Output of a DFT surrogate for real and hypothetical materials (not calculations).

CrMoZr2P (P4/nmm); ML-r2SCAN; heat of formation: -0.64 eV atom⁻¹